Machine-learning estimates, not calculations

We ran surrogate r2SCAN+rVV10 on P63/mmc Zr3Al3C5(0001) on P213 PtAl(111) and found that its ideal work of separation (W_sep) is 3.3 J m-2.
When C49-structured TiSi2(111) with a Ni(111) overlayer is calculated with surrogate r2SCAN+rVV10 (remark: this method has passed no lab check, and failed one on pairs that react), the separation work is 4 J m-2.